# Machine-learning estimates for known or invented materials

With ML-r2SCAN, we obtain for GaAg2Ba (P63/mmc) a shear modulus of 16.9 GPa.

Calculations on the Al0.1875Ga0.8125N/indium antimonide heterojunction grown on In0.3125Al0.6875N(10−10) with ML-HSE06 + spin-orbit coupling (remark: this method failed a lab check) yield a VBM of Al0.1875Ga0.8125N relative to InSb of -2.11 eV.

Calculations on the dilute limit of Cu doping in Al (P63/mmc) with ML-r2SCAN yield a heat of solution with respect to the pure elemental solute of -0.01 eV.

Calculations on AcNaOTe (P4/nmm) with ML-r2SCAN yield a me* of 0.45 m₀.

Calculations on the (102) surface of MgAl2GeP4 (I-42m) with ML-r2SCAN yield an E_vac − E_VBM of 5.68 eV.

With ML-r2SCAN, we obtain for InU3Si3Ge (I4/mmm) a room-temperature resistivity of 85 micro-ohm cm.

Calculations on β-Al0.5In0.25Ga1.25O3/β-Al1.25In0.25Ga0.5O3 on β-Al0.75Ga1.25O3(010) with an ML model of a dielectric-dependent hybrid + spin-orbit coupling (remark: this method failed a lab check) yield a VBM of β-Al0.5In0.25Ga1.25O3 relative to β-Al1.25In0.25Ga0.5O3 of 0.27 eV.

With ML-HSE06, we obtain for a F substitutional on O (F_O) in V2MgO6 (C2/m) (remark: further charges may be stable) a (0/+1) level relative to the valence band maximum of 2.24 eV.